Output of a DFT surrogate for real and hypothetical materials (not simulated directly).

We ran ML-r²SCAN and HSE06 on rhombohedral Eu(TeO4)(OH) in R3m and found that its optical permittivity ε_opt is 3.43. When the (100) surface of Ce2Mg in Pmmn is calculated with ML-r²SCAN, the work function is 3.02 eV. When one antimony and one gold atom with their lattice sites swapped in orthorhombic Nb5Ag2Sb8Pd2Au2 in Pmm2 (charge: 0) is calculated with ML-r²SCAN, the site-exchange energy for two neighboring atoms is 1.27 eV. When nickel monoaluminide (110) deposited on orthorhombic perovskite-structured yttrium orthoaluminate (001) is calculated with ML-r²SCAN+rVV10 (remark: this method failed a lab check), the work of separation is 1.48 J m-2.